Approximate values: calculated results with some random noise added.

As for a complex of Cl on the Te site and Cl on the Te site in cubic TeZn (No. 216) (remark: the host may rearrange around Cl_Te–Cl_Te(0); the host may rearrange around Cl_Te–Cl_Te(-2)), the (0/-2) charge transition level below the CBM with approximate HSE06 comes out at 0.0 eV.
The approximate HSE06 number for the binding energy for neutral pair from neutral constituents (energy cost of separating the pair) of Li on Al's site next to Ti on Al's site in wurtzite AlN (P63mc) is about 3.01 eV.
Checked the approximate r2SCAN migration barrier in all three dimensions for Pd migration by the vacancy mechanism in Ta (Im-3m, bcc, on Ta's site, paired with a vacancy of Ta) and got 1.53 eV.
The entry for a complex of F at an interstitial site and B on the Si site in alpha-quartz O₂Si (remark: B_Si–F_i can rearrange into a lower defect; F_i can rearrange into a lower defect) records the approximate HSE06 binding energy for Fermi level in the middle of the gap (energy cost of separating the pair) as about -1.34 eV.
Checked the approximate HSE06+SOC valence-band edge of the first layer above that of the second layer for the junction between AlPSb (Sb fraction 0.9375) and AlGaSb (Al fraction 0.375), (110) orientation, at the in-plane lattice constant of GaSb and got about -0.23 eV.
The approximate HSE06 value of the (0/-1) charge transition level below the CBM for a complex of an O-site vacancy and N on the O site in sinoite (N₂OSi₂) is 4.75 eV.
In the approximate HSE06 description of a complex of Sr on the Hf site and Al on the Zr site in monoclinic ordered Hf₀.₅Zr₀.₅O₂ (No. 7, an ordered alloy) (remark: the host may rearrange around Al_Zr–Sr_Hf(0)), the binding energy for neutral pair from neutral constituents (energy cost of separating the pair) is about 1.83 eV.
Q: What is the approximate HSE06 metastable (+5/+4) charge transition level below the CBM for a complex of H at an interstitial site and N on the O site in argutite (GeO₂) (remark: N_O–H_i(+4) may not be converged)? A: 3.3 eV.
Note that the approximate r2SCAN ideal work of separation with unrelaxed surfaces for the Al₃Si/HfO₂ interface (remark: a learned potential made the glass) is 1.85 J m-2.
